HfGe (Pnma), Ge migration by the vacancy mechanism, path: the easiest; ML-r²SCAN on a learned potential's paths; diffusion energy barrier: 0.7 eV
Ca2AlNbO6 (P21/c), Nb migration by the vacancy mechanism, charge: 2, path: the easiest; ML-r²SCAN on a learned potential's paths; diffusion energy barrier: 3.6 eV
HfTe₃O₈ (No. 206), migration of the O vacancy, ion charge: 1, path: the easiest; ML-HSE06 on a learned potential's paths; diffusion energy barrier: 0.6 eV
Li3Zn2F7 (Cmc21), F migration by the interstitial mechanism, charge: 2, path: the easiest; ML-HSE06 on a learned potential's paths; diffusion energy barrier: 0.1 eV
titanium triselenide (No. 139), migration of the Se vacancy, path: the easiest; ML-r²SCAN on a learned potential's paths; diffusion energy barrier: 0.7 eV
CuRhF₆ (No. 148), F diffusing interstitially, ion charge: -1, path: the easiest; ML-r²SCAN on a learned potential's paths; diffusion energy barrier: 0.4 eV
CaNd₂B₁₀O₁₉ (No. 5), migration of the Ca vacancy, ion charge: 2, path: the easiest; ML-HSE06 on a learned potential's paths; diffusion energy barrier: 3.2 eV
Tl2ZnSb2F14 (P-1), Zn migration by the vacancy mechanism, charge: 2, path: the easiest; ML-HSE06 on a learned potential's paths; diffusion energy barrier: 1.5 eV